* Na2ScBiS4 in P2/m: ML-HSE06 hybrid DFT predicted band gap 2.47 eV
* Ca2Cr(PS4)2·2H2O in P-1, triclinic: ML-HSE06 hybrid DFT predicted band gap 2.81 eV
* BaTa2V2O11 in R-3m, rhombohedral: ML-HSE06 hybrid DFT predicted band gap 4.08 eV
* La16Si9Ge3 in I-43d: ML-HSE06 hybrid DFT predicted band gap 0.00 eV
* AgAu2RuSb4 in I-42m, tetragonal: ML-HSE06 hybrid DFT predicted band gap 0.00 eV
* CdAg4HgAt4I4 in P-3m1, trigonal: ML-HSE06 hybrid DFT predicted band gap 1.48 eV
* Sr4CdS5 in R3m: ML-GW (G0W0 from r²SCAN) predicted band gap 3.46 eV
* AuGeTeO6 in C2/c, monoclinic: ML-HSE06 hybrid DFT predicted band gap 1.94 eV